Surrogate-model predictions

ML-r2SCAN+rVV10 gives the K3P(0001)/Ho2O2Se(0001) interface a work of separation of 0.33 J m-2.
ML-r2SCAN+rVV10 gives the Er(10-10)/Tb(10-11) interface a work of separation of 2 J m-2.
ML-r2SCAN+rVV10 predicts that the Rb2TeCl6(110)/Ba2ZrS4(001) interface has a work of separation of 0.23 J m-2.
ML-r2SCAN+rVV10 predicts that the Y2Ti2O7(100)/CaWO4(001) interface has a work of separation of 1.32 J m-2.
ML-r2SCAN+rVV10 gives the Mg3P2(110)/TaRuSb(110) interface a work of separation of 2.13 J m-2.
ML-r2SCAN+rVV10 gives P63/mmc AuSn(10-11) on R-3m AgScO2(01-12) (remark: this method failed a lab check: work of separation) a work of separation of 0.9 J m-2.
ML-r2SCAN+rVV10 predicts that Immm RbO(001) on Pm-3m KMgH3(100) has a work of separation of 0.18 J m-2.
ML-r2SCAN+rVV10 gives the Sc5Si3(10-10)/InSb(110) interface (remark: this method failed a lab check: work of separation) a work of separation of 1.68 J m-2.
ML-r2SCAN+rVV10 gives the Ta3Al2C(100)/GaF3(10-14) interface (remark: this method failed a lab check: work of separation) a work of separation of 2.14 J m-2.
ML-r2SCAN+rVV10 predicts that Cu(001) on LaInO3(100) (orthorhombic perovskite structure) (remark: this method failed a lab check: a work of adhesion's change between two substrates) has a work of separation of 1.44 J m-2.
ML-r2SCAN+rVV10 predicts that the YB12(100)/YAg(100) interface has a work of separation of 3.97 J m-2.
ML-r2SCAN+rVV10 predicts that P6/mmm TiB2(0001) on R-3m Al4C3(0001) (remark: this method failed a lab check: work of separation) has a work of separation of 2.71 J m-2.